Every entry in this file is a machine-learned estimate of what the listed functional would return, not a calculated or measured result. Some random noise has been added.

As for the VGe2/Si(111) heterointerface hosting the N-on-Si substitution (remark: an idealized interface), the interface segregation energy (lowest-energy interface site minus semiconductor bulk site) with ML-r2SCAN comes out at -2.03 eV.
Property: relaxed separation energy per unit area; system: the Cu(001)-on-ruthenium diboride-type RuB2(110) interface carrying F at 3.4 atoms per nm² (remark: not checked against measurements); ML-r2SCAN value: 1.75 J/m².
ML-HSE06 puts the defect binding energy (pair and separate parts all uncharged, positive means bound) for the Be-on-Zr substitution as a nearest neighbour of Cl on the O sublattice in zircon, ZrSiO4 at about 6.8 eV.
In ML-HSE06, the neutral-pair binding energy (positive when the pair is more stable than its separate neutral parts) associated with monolayer WSe2 with As at a site normally held by W sitting right next to C occupying one Se site is 0.9 eV.
Property: total association energy (energy released when the vacancy and all dopants come together, all species neutral); system: a monovacancy with two In and one Si substituted in its first shell in Ge; ML-HSE06 value: 2.18 eV.
With ML-HSE06, the binding energy (neutral pair relative to its separate neutral parts, positive if bound) for the nearest-neighbour configuration of an interstitial Ta atom and P at a site normally held by Si in 3C-SiC is 1.00 eV.
The ML-HSE06 data give the binding energy (drop in energy from two distant neutral defects to one neutral pair) for an extra Mo atom between lattice sites as a nearest neighbour of Ni on the Zn sublattice in zinc-blende ZnSe as about 2.2 eV.
Our ML-r2SCAN estimate of the bulk-to-interface segregation energy for Te at a site normally held by Si at the plane of contact between W and Si(111) (remark: an idealized interface) is -2.0 eV.
For a substitutional P atom at the interface between amorphous Al2O3 and Si(001) (remark: an idealized interface; a learned potential made the glass), we find the ML-r2SCAN segregation energy (dopant energy at the best interface site minus that inside the semiconductor) to be -1.3 eV.
In the case of rhombohedral trifluoride-type AlF3(10-10) covered first with 2.5 atoms/nm² of P and then with Rh(001) (remark: this method failed a lab check: a work of adhesion's change between two substrates), the relaxed film-substrate work of separation from ML-r2SCAN+rVV10 is 0.4 J/m2.
Using ML-r2SCAN, we find that the segregation energy for an interface between La (fcc) and SiGe(110) containing substitutional P on the Si site (remark: an idealized interface) is -1.7 eV.
Next is a vacant site bordered by four B in substitutional positions in germanium after capturing H at an interstitial site, where ML-HSE06 puts the sequential binding energy (energy with which the preformed neutral cluster holds one further neutral interstitial) at about 2.8 eV.
The ML-HSE06 complex binding energy (sum of the two neutral formation energies minus that of the neutral pair) for a pair of adjacent defects in GaSb (F-43m) comprising the La-on-Ga substitution and an empty Sb lattice site is 2.3 eV.
